Surrogate-model predictions for materials that may not exist.

With ML-RPBE, we obtain for the (001) surface of monoclinic Sr8Bi3As (Cm, monoclinic) an adsorption energy of CH3 by RPBE of 0.21 eV. With an ML model of the study of adsorption in HSE06 (starting from r2SCAN's structures), we obtain for the (021) surface of monoclinic CsBiMo2O8 (Cc, monoclinic) an adsorption energy of H2O by HSE06 of -0.72 eV.